Approximate values from a learned model (not simulated directly):

| crystal | symmetry | method | ρ(300 K) [μΩ cm] |
|---|---|---|---|
| CeIn$_{3}$ | Pm-3m, #221 | ML-PBEsol + SOC | 20.7 |
| SiV$_{5}$ | Cmmm, #65 | ML-r²SCAN | 60 |
| Cs$_{2}$Ga$_{4}$I$_{3}$Sr$_{4}$ | P4/mmm, #123 | ML-GGA-PBEsol | 76 |
| HfOTi$_{2}$ | Cmmm, #65 | ML-r²SCAN | 22.8 |
| AsFe$_{2}$PSi | I4mm, #107 | ML-r²SCAN | 21.0 |
| Ni$_{3}$Si$_{2}$Zn | Imm2, #44 | ML-r²SCAN | 18.4 |
| AlW$_{3}$ | Fm-3m, #225 | ML-PBEsol + SOC | 15.6 |
| ordered Ta$_{0.8}$Nb$_{0.2}$C | P-6c2, #188 | ML-r²SCAN | 40.0 |
| Bi$_{5}$Hg$_{2}$Pr | Immm, #71 | ML-r²SCAN | 73 |
| C$_{2}$Hf$_{2}$InV | P6$_{3}$/mmc, #194 | ML-r²SCAN | 26.7 |
| WN | Pm-3m | ML-PBEsol + SOC | 19.1 |
| LiV3Cu2S8 | C2 | ML-r²SCAN | 142 |